Rough figures, taken from calculations and perturbed at random.

System: v(Cu)-mediated Al(Cu) diffusion in Cu (Fm-3m, No. 225, fcc); functional: approximate r2SCAN meta-GGA; vacancy formation energy: about 1.56 eV.
If approximate r2SCAN meta-GGA is used for Cr migration by the vacancy mechanism in Ru (P63/mmc, hcp, on Ru's site, paired with a vacancy of Ru), the resulting vacancy formation energy is about 2.62 eV.
[approximate r2SCAN meta-GGA] The vacancy formation energy for v(Ru)-mediated Mg(Ru) diffusion in Ru (P63/mmc, No. 194, hcp) is 2.72 eV.
Our approximate r2SCAN meta-GGA estimate of the vacancy formation energy for v(Ag)-mediated Ti(Ag) diffusion in Ag (Fm-3m, No. 225, fcc) is 1.06 eV.
When v(Rh)-mediated Mn(Rh) diffusion in Rh (Fm-3m, No. 225, fcc) is treated with approximate r2SCAN meta-GGA, the vacancy formation energy is about 1.42 eV.
In the approximate r2SCAN meta-GGA description of W migration by the vacancy mechanism in Ta (Im-3m, bcc, on Ta's site, paired with a vacancy of Ta), the vacancy formation energy is about 3.12 eV.
This section concerns vacancy-mediated vanadium diffusion on the molybdenum sublattice in Mo (Im-3m, No. 229, bcc), whose vacancy formation energy in approximate r2SCAN meta-GGA is 3.05 eV.
Modelling v(Ti)-mediated Ru(Ti) diffusion in Ti (P63/mmc, No. 194, hcp) with approximate r2SCAN meta-GGA, one finds that the vacancy formation energy is about 2.61 eV.
